Approximate values from a learned model (not calculations)

ML-r²SCAN with HSE06 band edges run on TiFe2Ga on GaSb(001) (remark: this method failed a lab check) finished: Ec − EF at the interface = 0.32 eV
ML-r²SCAN with HSE06 band edges run on YGa/O-terminated diamond(110) interface (remark: this method failed a lab check) finished: Ec − EF at the interface = 3.33 eV
ML-r²SCAN with HSE06 band edges run on Ag3Sb on GaAs(110) (remark: this method failed a lab check) finished: Ec − EF at the interface = 0.84 eV
ML-r²SCAN with HSE06 band edges run on VRh/InP(001) interface (remark: this method failed a lab check) finished: Ec − EF at the interface = 0.37 eV